Estimated by a model fitted to DFT

Calculations on Ni migration by the vacancy mechanism in CoSi2 (Fm-3m) (fluorite-type, on Si's site, paired with a vacancy of Si) with ML-DFT-r2SCAN yield a migration barrier of 1.71 eV.

Calculations on W migration by the interstitial mechanism in GaP (F-43m) (zinc-blende, charge +2) with ML-estimated DFT-r2SCAN yield a migration barrier of 1.43 eV.

Calculations on a nearest-neighbor V_Ge–Zn_Ge pair in Ge with ML-predicted DFT-HSE06 yield an Eb for Zn_Ge⁻² + V_Ge⁻¹ → (Zn_Ge–V_Ge)⁻³ (positive means attraction) of 0.52 eV.

Calculations on interstitial K next to interstitial O in beta-Ga2O3 (C2/m) with estimated DFT-HSE06 yield an Eb for K_i⁺¹ + O_i⁺¹ → (K_i–O_i)⁺² (positive means attraction) of -0.12 eV.

With ML-predicted DFT-HSE06, we obtain for a nearest-neighbor Be_Si–Au_Si pair in zinc-blende SiC an Eb for neutral defects (positive means attraction) of 0.73 eV.

With ML-estimated DFT-HSE06, we obtain for a nearest-neighbor V_Ga–La_Ga pair in GaN an Eb for La_Ga⁰ + V_Ga⁻² → (La_Ga–V_Ga)⁻² (positive means attraction) of 0.97 eV.

Calculations on a nearest-neighbor N_O–Ag_Hf pair in polar orthorhombic HfO2 (Pca21) with estimated DFT-HSE06 yield an Eb for Ag_Hf⁻¹ + N_O⁺³ → (Ag_Hf–N_O)⁺² (positive means attraction) of 3.18 eV.

Calculations on a nearest-neighbor Li_i–Nb_Zr pair in monoclinic ZrO2 with ML-estimated DFT-HSE06 yield an Eb for Nb_Zr⁺¹ + Li_i⁺¹ → (Nb_Zr–Li_i)⁺² (positive means attraction) of -0.05 eV.

Calculations on a nearest-neighbor C_i–Zn_Al pair in AlN with ML-estimated DFT-HSE06 (remark: shallow levels aren't counted) yield a (-2/-3) defect level above the top of the valence band of 4.5 eV.

With estimated DFT-HSE06, we obtain for a nearest-neighbor Ga_B–Be_B pair in h-BN (P63/mmc) an Eb for Be_B⁻¹ + Ga_B⁰ → (Be_B–Ga_B)⁻¹ (positive means attraction) of -0.05 eV.

Calculations on a nearest-neighbor F_i–V_Mg pair in MgO with ML-DFT-HSE06 yield an Eb for V_Mg⁰ + F_i⁺¹ → (V_Mg–F_i)⁺¹ (positive means attraction) of 2.69 eV.

Calculations on a nearest-neighbor Zn_Ga–Re_Zn pair in InGaZnO4 (P2/m) (ordered alloy) with ML-DFT-HSE06 (remark: shallow levels aren't counted) yield a (+2/+1) defect level above the top of the valence band of 1.98 eV.

Calculations on interstitial Ag diffusion in θ-Al2O3 (C2/m) (neutral) with estimated DFT-HSE06 yield a migration barrier of 0.18 eV.

Calculations on a nearest-neighbor Fe_i–Pt_Si pair in Si with surrogate DFT-HSE06 (remark: shallow levels aren't counted) yield a (+1/0) defect level above the top of the valence band of 0.46 eV.

With estimated DFT-HSE06, we obtain for a nearest-neighbor Zn_Zr–K_Zr pair in zircon-type ZrSiO4 an Eb for K_Zr⁺¹ + Zn_Zr⁰ → (K_Zr–Zn_Zr)⁺¹ (positive means attraction) of 1.29 eV.

With ML-estimated DFT-HSE06, we obtain for Si on Zn's site next to Zr on Zn's site in wurtzite ZnO (P63mc) an Eb for Si_Zn⁺² + Zr_Zn⁺² + 2 e⁻ → (Si_Zn–Zr_Zn)⁺² (positive means attraction) of -0.87 eV.

With ML-estimated DFT-HSE06, we obtain for a nearest-neighbor Li_i–F_As pair in GaAs (remark: shallow levels aren't counted) a (+3/+1) defect level above the top of the valence band of 0.29 eV.

With ML-estimated DFT-HSE06, we obtain for a nearest-neighbor Sn_Ge–Al_Si pair in zinc-blende Si0.5Ge0.5 (ordered alloy) an Eb for neutral defects (positive means attraction) of -0.05 eV.

Calculations on a nearest-neighbor V_Ca–O_F pair in CaF2 (Fm-3m) with estimated DFT-HSE06 yield an Eb for Fermi energy at mid-gap (positive means attraction) of -0.22 eV.

With surrogate DFT-HSE06, we obtain for a nearest-neighbor Mn_i–As_Ga pair in GaSb (remark: shallow levels aren't counted) a (+1/0) defect level above the top of the valence band of 0.52 eV.

Calculations on a nearest-neighbor W_Ti–Mg_Ti pair in anatase TiO2 (I41/amd) with ML-estimated DFT-HSE06 (remark: shallow levels aren't counted) yield a (+3/+2) defect level below the bottom of the conduction band of 3.06 eV.

Calculations on a nearest-neighbor Mo_Ga–Cu_Ga pair in CuAu-I ordered In0.5Ga0.5As (P-4m2) (ordered alloy) with ML-estimated DFT-HSE06 yield an Eb for neutral defects (positive means attraction) of 0.8 eV.

With surrogate DFT-HSE06, we obtain for interstitial In diffusion in tetragonal SrTiO3 (I4/mcm) (+1 charge state) a migration barrier of 1.11 eV.

With ML-DFT-HSE06, we obtain for interstitial Mg diffusion in ZnTe (+2 charge state) a migration barrier of 0.74 eV.

Calculations on a nearest-neighbor Al_Hf–Ag_Hf pair in HfSiO4 (I41/amd) with ML-DFT-HSE06 (remark: shallow levels aren't counted) yield a (-2/-3) defect level above the top of the valence band of 2.16 eV.

Calculations on a nearest-neighbor P_Si–In_Si pair in beta-Si3N4 with ML-DFT-HSE06 yield an Eb for In_Si⁰ + P_Si⁺¹ → (In_Si–P_Si)⁺¹ (positive means attraction) of 0.38 eV.

Calculations on interstitial Sr diffusion in α-quartz GeO2 (P3121) (+2 charge state) with ML-estimated DFT-HSE06 yield a migration barrier of 0.35 eV.

With ML-predicted DFT-HSE06, we obtain for Hf on In's site next to Mo on In's site in zinc-blende InP (F-43m) an Eb for Fermi energy at the valence band edge (positive means attraction) of -0.79 eV.

Calculations on Sc on Zr's site next to Ta on Hf's site in HfZrO4 (Pc) (an ordered alloy) with ML-estimated DFT-HSE06 (remark: shallow levels aren't counted) yield an acceptor ionization energy (0/-1) of 4.81 eV.

Calculations on interstitial Ni diffusion in bulk 2H-MoS2 (P63/mmc) (+1 charge state) with surrogate DFT-HSE06 yield a migration barrier of 0.63 eV.

With ML-estimated DFT-r2SCAN, we obtain for diffusion of Zn-site Li via Zn vacancies in zinc-blende ZnS (F-43m) (-3 charge state) a migration barrier of 1.14 eV.

With estimated DFT-r2SCAN, we obtain for interstitial Sb diffusion in bixbyite In2O3 (Ia-3) (+1 charge state) a migration barrier of 1.09 eV.